Formula  Functional  Remark  Result
Fm-3m KH(100) on R-3m YOF(01-12), fit 2  ML-r2SCAN+rVV10 with HSE06 band edges  -  valence-band edge of KH above that of YOF 2.5 eV
film of rhombohedral KYS2(10-14) on hexagonal InN(10-10)  ML-r2SCAN+rVV10 with HSE06 band edges  -  valence-band edge of KYS2 above that of InN -0.4 eV
R-3c GaF3(01-12) on F-43m DyNiSb(100)  ML-r2SCAN+rVV10 with HSE06 band edges  4f levels left out  valence-band edge of GaF3 above that of DyNiSb -6.7 eV
film of cubic ZnSe(110) on rhombohedral RbLuS2(0001)  ML-r2SCAN+rVV10 with HSE06 band edges  -  valence-band edge of ZnSe above that of RbLuS2 -2.4 eV